Neural-network predictions for real and hypothetical materials (not first-principles results):

- C3K4EuB4O3 (space group Cc): ML-r2SCAN+rVV10 predicted band gap 0.37 eV
- cubic GaSb(110) with a cubic TiN(100) overlayer: ML-r2SCAN+rVV10 with HSE06 band edges (remark: this method failed a lab check) electron barrier 0.67 eV
- Li2Mn4Cr3FeO10 (space group Imma): ML-r2SCAN+U formation energy -2.09 eV per atom
- monolayer BiOBr contacted by Al(111): ML-r2SCAN+rVV10 with HSE06 band edges (remark: this method failed a lab check) electron barrier -0.36 eV
- Ca4MgSi2As6 (space group Fddd), As vacancy: ML-hybrid DFT (HSE06) (remark: further charges may be stable) transition level above valence band (0/-1) 1.25 eV
- Mg8Ir2Zn (space group C2/m): ML-DFT (r2SCAN) bulk modulus 64 GPa
- ZnS0.1875Te0.8125–InP heterointerface on In0.8125Ga0.1875As(001): ML-HSE06 + SOC (remark: this method failed a lab check) electron barrier from the first layer into the second -0.81 eV
- Tm2Ge(SO4)2(TeO3)2 (space group P-1), at 300 K: ML-DFT (r2SCAN) isotopically pure lattice thermal conductivity 1.79 W/(m K)
- C11H9ClCuN9 (space group P2_1/m): ML-r2SCAN+rVV10 shear modulus 6.9 GPa
- Y9In2AgTe6S4 (space group C2/m): ML-DFT (r2SCAN) (remark: without LO-TO splitting) highest zone-center phonon frequency 285 cm⁻¹
- film of Ni(111) on TaC(110): ML-r2SCAN+rVV10 (remark: this method failed a lab check) work of separation 4.64 J/m²
- MgICl (001) surface (space group Pnma): ML-r2SCAN+rVV10 surface energy 0.12 J/m²
- Mg3La/GaP(110) interface: ML-DFT (r2SCAN) interface energy -0.82 J/m²
- BaCu4SbP2 (space group R3m): ML-DFT (r2SCAN) resistivity at 300 K 30.1 μΩ cm
- Y2Zr2CuPt (space group Cmmm), (001) surface: ML-DFT (r2SCAN) work function 3.27 eV
- PdTe/AlGaAs2(001) interface: ML-DFT (r2SCAN) interface energy 0.63 J/m²